Approximate values from a learned model for real and hypothetical materials:

Q: What does ML-r²SCAN+rVV10 with HSE06 band edges give for a Hf₂S(0001) [P6₃/mmc] contact on Pb₂ZrTiO₆(110) [I4mm] [perovskite (100)] (remark: this method failed a lab check)?
A: The Φ_Bn is 0.27 eV.

Task: estimate the ML-r²SCAN+rVV10 with HSE06 band edges result for a CoB(210) [Pnma] contact on MgO(100) [Fm3̄m], lattice match 2 (remark: this method failed a lab check).
Answer: Φ_Bn 3.81 eV

Q: What does ML-r²SCAN+rVV10 with HSE06 band edges give for a Ni₃Si(100) [Pm3̄m] contact on Pb₂ZrTiO₆(110) [I4mm] [perovskite (100)] (remark: this method failed a lab check)?
A: The Φ_Bn is 1.09 eV.

Q: What does ML-r²SCAN+rVV10 with HSE06 band edges give for a TiIr₃(100) [Pm3̄m] contact on SrO(100) [Fm3̄m] (remark: this method failed a lab check)?
A: The Φ_Bn is 1.32 eV.

Task: estimate the ML-r²SCAN+rVV10 with HSE06 band edges result for a ZrW₂(100) [Fd3̄m] contact on CaMg₂Sb₂(0001) [P3̄m1] (remark: this method failed a lab check).
Answer: Φ_Bn 0.38 eV

Q: What does ML-r²SCAN+rVV10 with HSE06 band edges give for a NbO(110) [Pm3̄m] contact on RuSi(110) [P2₁3] (remark: this method failed a lab check)?
A: The Φ_Bn is 0.36 eV.

Task: estimate the ML-r²SCAN+rVV10 with HSE06 band edges result for a Ta₂C(011̄1) [P3̄m1] contact on PbSe(100) [Fm3̄m] (remark: this method failed a lab check).
Answer: Φ_Bn -0.28 eV

Q: What does ML-r²SCAN+rVV10 with HSE06 band edges give for a MoO₂(010) [P2₁/c] contact on CaZn₂As₂(0001) [P3̄m1] (remark: this method failed a lab check)?
A: The Φ_Bn is 1.41 eV.

Task: estimate the ML-r²SCAN+rVV10 with HSE06 band edges result for P63/mmc Sr(0001) on P-3m1 BaMg2P2(10-11) (remark: this method failed a lab check).
Answer: Φ_Bn 0.11 eV

Task: estimate the ML-r²SCAN+rVV10 with HSE06 band edges result for a TiAlN₂(001) [P4/mmm] [rock salt (100)] contact on NaCl(100) [Fm3̄m] (remark: this method failed a lab check).
Answer: Φ_Bn 0.57 eV

Q: What does ML-r²SCAN+rVV10 with HSE06 band edges give for a Ta₅Si₃(110) [I4/mcm] contact on WSe₂(0001) [P6₃/mmc] (remark: this method failed a lab check)?
A: The Φ_Bn is 0.52 eV.

Q: What does ML-r²SCAN+rVV10 with HSE06 band edges give for a W(110) [Im3̄m] contact on LiH(100) [Fm3̄m] (remark: this method failed a lab check)?
A: The Φ_Bn is 0.67 eV.